| Formula | Space group | Method | Interband ε2 (0.5 eV) |
|---|---|---|---|
| Sc8P4O3 | C2/m | ML-r²SCAN | 37.5 |